ML-r2SCAN meta-GGA predicts that amorphous SiO$_{2}$/HfO$_{2}$ with a mixed-oxide dipole layer (50% Pr, 50% In) (remark: a learned potential made the glass; this method failed a lab check; the HfO2 is largely crystalline) has a threshold voltage shift ΔV$_{th}$ of -0.411 V.

ML-r2SCAN meta-GGA predicts that amorphous SiO$_{2}$/HfO$_{2}$ with a mixed-oxide dipole layer (75% Ti, 25% Sr) (remark: a learned potential made the glass; this method failed a lab check; the HfO2 is largely crystalline) has a threshold voltage shift ΔV$_{th}$ of -0.395 V.

ML-r2SCAN meta-GGA gives amorphous SiO$_{2}$/HfO$_{2}$ with a mixed-oxide dipole layer (75% Nb, 25% La) (remark: a learned potential made the glass; this method failed a lab check; the HfO2 is largely crystalline) a threshold voltage shift ΔV$_{th}$ of -0.280 V.

ML-r2SCAN meta-GGA gives amorphous SiO$_{2}$/HfO$_{2}$ with a mixed-oxide dipole layer (75% V, 25% Mo) (remark: a learned potential made the glass; this method failed a lab check; the HfO2 is largely crystalline) a threshold voltage shift ΔV$_{th}$ of -0.239 V.

ML-r2SCAN meta-GGA predicts that amorphous SiO$_{2}$/HfO$_{2}$ with a mixed-oxide dipole layer (75% Tb, 25% Cs) (remark: a learned potential made the glass; this method failed a lab check; the HfO2 is largely crystalline) has a threshold voltage shift ΔV$_{th}$ of -0.761 V.

ML-r2SCAN meta-GGA predicts that amorphous SiO$_{2}$/HfO$_{2}$ with a mixed-oxide dipole layer (50% Ba, 50% Na) (remark: a learned potential made the glass; this method failed a lab check; the HfO2 is largely crystalline) has a threshold voltage shift ΔV$_{th}$ of -1.499 V.

ML-r2SCAN meta-GGA predicts that amorphous SiO$_{2}$/HfO$_{2}$ with a mixed-oxide dipole layer (75% Tb, 25% Sm) (remark: a learned potential made the glass; this method failed a lab check; the HfO2 is largely crystalline) has a threshold voltage shift ΔV$_{th}$ of -0.436 V.

ML-r2SCAN meta-GGA predicts that amorphous SiO$_{2}$/HfO$_{2}$ with a mixed-oxide dipole layer (75% Tm, 25% Sr) (remark: a learned potential made the glass; this method failed a lab check; the HfO2 is largely crystalline) has a threshold voltage shift ΔV$_{th}$ of -0.514 V.

ML-r2SCAN meta-GGA predicts that amorphous SiO$_{2}$/HfO$_{2}$ with a mixed-oxide dipole layer (75% Po, 25% Dy) (remark: a learned potential made the glass; this method failed a lab check; the HfO2 is largely crystalline) has a threshold voltage shift ΔV$_{th}$ of -0.785 V.

ML-r2SCAN meta-GGA predicts that amorphous SiO$_{2}$/HfO$_{2}$ with a mixed-oxide dipole layer (75% Ca, 25% Sn) (remark: a learned potential made the glass; this method failed a lab check; the HfO2 is largely crystalline) has a threshold voltage shift ΔV$_{th}$ of -0.691 V.

ML-r2SCAN meta-GGA gives amorphous SiO$_{2}$/HfO$_{2}$ with a mixed-oxide dipole layer (75% Cs, 25% Gd) (remark: a learned potential made the glass; this method failed a lab check; the HfO2 is largely crystalline) a threshold voltage shift ΔV$_{th}$ of -1.772 V.

ML-r2SCAN meta-GGA predicts that amorphous SiO$_{2}$/HfO$_{2}$ with a mixed-oxide dipole layer (50% Nb, 50% Sr) (remark: a learned potential made the glass; this method failed a lab check; the HfO2 is largely crystalline) has a threshold voltage shift ΔV$_{th}$ of -0.678 V.

ML-r2SCAN meta-GGA predicts that amorphous SiO$_{2}$/HfO$_{2}$ with a mixed-oxide dipole layer (75% Po, 25% Tc) (remark: a learned potential made the glass; this method failed a lab check; the HfO2 is largely crystalline) has a threshold voltage shift ΔV$_{th}$ of -0.753 V.

ML-r2SCAN meta-GGA gives amorphous SiO$_{2}$/HfO$_{2}$ with a mixed-oxide dipole layer (50% Ge, 50% Tm) (remark: a learned potential made the glass; this method failed a lab check; the HfO2 is largely crystalline) a threshold voltage shift ΔV$_{th}$ of -0.130 V.

ML-r2SCAN meta-GGA predicts that amorphous SiO2/HfO2 with an oxide layer of 75% Pm and 25% In (remark: a learned potential made the glass; this method failed a lab check; the HfO2 is largely crystalline) has a threshold voltage shift ΔV$_{th}$ of -0.462 V.

ML-r2SCAN meta-GGA predicts that amorphous SiO$_{2}$/HfO$_{2}$ with a mixed-oxide dipole layer (75% Y, 25% Sr) (remark: a learned potential made the glass; this method failed a lab check; the HfO2 is largely crystalline) has a threshold voltage shift ΔV$_{th}$ of -0.636 V.

ML-r2SCAN meta-GGA gives amorphous SiO$_{2}$/HfO$_{2}$ with a mixed-oxide dipole layer (75% Eu, 25% Nb) (remark: a learned potential made the glass; this method failed a lab check; the HfO2 is largely crystalline) a threshold voltage shift ΔV$_{th}$ of -0.315 V.

ML-r2SCAN meta-GGA predicts that amorphous SiO$_{2}$/HfO$_{2}$ with a mixed-oxide dipole layer (75% Zr, 25% Ra) (remark: a learned potential made the glass; this method failed a lab check; the HfO2 is largely crystalline) has a threshold voltage shift ΔV$_{th}$ of -0.493 V.

ML-r2SCAN meta-GGA gives amorphous SiO$_{2}$/HfO$_{2}$ with a mixed-oxide dipole layer (50% V, 50% Ho) (remark: a learned potential made the glass; this method failed a lab check; the HfO2 is largely crystalline) a threshold voltage shift ΔV$_{th}$ of -0.196 V.

ML-r2SCAN meta-GGA gives amorphous SiO$_{2}$/HfO$_{2}$ with a mixed-oxide dipole layer (50% Pb, 50% Li) (remark: a learned potential made the glass; this method failed a lab check; the HfO2 is largely crystalline) a threshold voltage shift ΔV$_{th}$ of -1.012 V.

ML-r2SCAN meta-GGA gives amorphous SiO$_{2}$/HfO$_{2}$ with a mixed-oxide dipole layer (75% Ni, 25% Nb) (remark: a learned potential made the glass; this method failed a lab check; the HfO2 is largely crystalline) a threshold voltage shift ΔV$_{th}$ of -0.246 V.

ML-r2SCAN meta-GGA gives amorphous SiO$_{2}$/HfO$_{2}$ with a mixed-oxide dipole layer (75% Pm, 25% Ga) (remark: a learned potential made the glass; this method failed a lab check; the HfO2 is largely crystalline) a threshold voltage shift ΔV$_{th}$ of -0.436 V.

ML-r2SCAN meta-GGA predicts that amorphous SiO$_{2}$/HfO$_{2}$ with a dipole layer of B oxide (remark: a learned potential made the glass; this method failed a lab check; the HfO2 is largely crystalline) has a threshold voltage shift ΔV$_{th}$ of -0.140 V.

ML-r2SCAN meta-GGA predicts that amorphous SiO$_{2}$/HfO$_{2}$ with a mixed-oxide dipole layer (50% Si, 50% Mg) (remark: a learned potential made the glass; this method failed a lab check; the HfO2 is largely crystalline) has a threshold voltage shift ΔV$_{th}$ of -0.203 V.